Estimated by a model fitted to DFT

Within ML-predicted r²SCAN+rVV10, the Bi(0001)/O-terminated PdCoO$_2$(0001) interface (remark: this method has passed no lab check, and failed one on pairs that react) is found to have a work of separation of 1.52 J/m².
the rhombohedral Ni$_3$C(01$\bar{1}$2)/cubic CoGa(110) interface was studied in ML-predicted r²SCAN+rVV10, where its work of separation equals 3.75 J/m².
the cubic Si(110)/cubic Li$_2$AgSb(110) interface was studied in ML-predicted r²SCAN+rVV10, where its work of separation equals 1.51 J/m².
the rhombohedral AlF$_3$(10$\bar{1}$1)/tetragonal ScPO$_4$(110) interface was studied in ML-predicted r²SCAN+rVV10, where its work of separation equals 1.38 J/m².
Within ML-predicted r²SCAN+rVV10, the tetragonal Ta$_5$Ge$_3$(110)/cubic LaPd$_3$(111) interface is found to have a work of separation of 3.22 J/m².
Within ML-predicted r²SCAN+rVV10, the Bi(0001)/YF$_3$(111) interface (remark: this method failed a lab check: a work of adhesion's change between two substrates) is found to have a work of separation of 0.28 J/m².
the hexagonal InGaO$_3$(0001)/cubic K$_2$SiF$_6$(111) interface was studied in ML-predicted r²SCAN+rVV10, where its work of separation equals 0.19 J/m².
the orthorhombic PtGe(101)/trigonal La$_2$O$_2$Se(0001) interface was studied in ML-predicted r²SCAN+rVV10 (remark: this method failed a lab check: work of separation), where its work of separation equals 1.05 J/m².
the cubic Ag(100)/tetragonal YB$_4$(100) interface was studied in ML-predicted r²SCAN+rVV10, where its work of separation equals 1.95 J/m².
Fm-3m Rb2PtCl6(100) on P-3m1 Ba5Nb4O15(0001) was studied in ML-predicted r²SCAN+rVV10, where its work of separation equals 0.33 J/m².
Within ML-predicted r²SCAN+rVV10, the HfO$_2$(010) [Pbca]/orthorhombic CsCuO(100) interface is found to have a work of separation of 1.29 J/m².
Within ML-predicted r²SCAN+rVV10, the cubic La(111)/monoclinic BaO$_2$H$_2$(001) interface (remark: this method failed a lab check: work of separation) is found to have a work of separation of 1.07 J/m².
Within ML-predicted r²SCAN+rVV10, Hf(0001) on Al2O3(100) (β-gallia structure) (remark: this method failed a lab check: a work of adhesion's change between two substrates) is found to have a work of separation of 1.31 J/m².
the cubic NdMg$_2$(100)/orthorhombic LaRh(001) interface was studied in ML-predicted r²SCAN+rVV10, where its work of separation equals 1.92 J/m².
the orthorhombic CaSnO$_3$(010)/tetragonal PbTiO$_3$(100) interface was studied in ML-predicted r²SCAN+rVV10, where its work of separation equals 2.85 J/m².
the tetragonal In(101)/cubic Al(110) interface was studied in ML-predicted r²SCAN+rVV10, where its work of separation equals 1.23 J/m².
Within ML-predicted r²SCAN+rVV10, the cubic ScRh$_3$(110)/cubic HgF$_2$(110) interface (remark: this method failed a lab check: work of separation) is found to have a work of separation of 3.3 J/m².
the cubic Al(100)/tetragonal Zr$_5$Te$_4$(100) interface was studied in ML-predicted r²SCAN+rVV10, where its work of separation equals 0.68 J/m².
the cubic MgAg(111)/cubic Li$_2$Te(111) interface was studied in ML-predicted r²SCAN+rVV10 (remark: this method failed a lab check: work of separation), where its work of separation equals 0.99 J/m².
Cmcm SrSn(010) on P63mc CdS(10-10) was studied in ML-predicted r²SCAN+rVV10 (remark: this method failed a lab check: work of separation), where its work of separation equals 0.82 J/m².
the tetragonal Ta$_4$N$_5$(100)/orthorhombic PtSi(100) interface was studied in ML-predicted r²SCAN+rVV10, where its work of separation equals 2.61 J/m².
Within ML-predicted r²SCAN+rVV10, the cubic HoAs(100)/tetragonal Sn(110) interface is found to have a work of separation of 0.87 J/m².
Within ML-predicted r²SCAN+rVV10, the Pt(111)/Mo$_2$N(100) interface (remark: this method has passed no lab check, and failed one on pairs that react) is found to have a work of separation of 4.01 J/m².
the tetragonal In(110)/hexagonal Nb$_5$N$_6$(10$\bar{1}$0) interface was studied in ML-predicted r²SCAN+rVV10, where its work of separation equals 2.14 J/m².
the tetragonal MnIr(110)/rhombohedral CaCN$_2$(01$\bar{1}$2) interface was studied in ML-predicted r²SCAN+rVV10 (remark: this method failed a lab check: work of separation), where its work of separation equals 1.06 J/m².
the orthorhombic YGe(001)/tetragonal TaRu(110) interface was studied in ML-predicted r²SCAN+rVV10, where its work of separation equals 2.86 J/m².
Within ML-predicted r²SCAN+rVV10, Pbam Ru5Si3(110) on P63/mmc MnSb(10-10) is found to have a work of separation of 2.97 J/m².
Within ML-predicted r²SCAN+rVV10, the cubic Li(110)/rhombohedral MgTiO$_3$(0001) interface (remark: this method failed a lab check: work of separation) is found to have a work of separation of 2.01 J/m².
I41md TaP(101) on R-3m Bi2Te3(0001) was studied in ML-predicted r²SCAN+rVV10 (remark: this method failed a lab check: work of separation), where its work of separation equals 1.12 J/m².
Within ML-predicted r²SCAN+rVV10, the orthorhombic CuTe(001)/monoclinic Bi$_2$Se$_3$O$_{10}$(110) interface (remark: this method failed a lab check: work of separation) is found to have a work of separation of 0.22 J/m².
the cubic Bi$_2$Ir$_2$O$_7$(100)/tetragonal XeIF$_7$(001) interface was studied in ML-predicted r²SCAN+rVV10 (remark: this method failed a lab check: work of separation), where its work of separation equals 0.55 J/m².
Within ML-predicted r²SCAN+rVV10, the orthorhombic CaTi$_2$O$_4$(021)/orthorhombic Li$_2$PdO$_2$(001) interface (remark: this method failed a lab check: work of separation) is found to have a work of separation of 3.89 J/m².